Predictions of a model fitted to DFT for known or invented materials:

[ML-r2SCAN+rVV10] monoclinic LiBC2O4F2·2H2O (space group No. 14) (remark: without LO-TO splitting): top optical phonon = 3647 cm⁻¹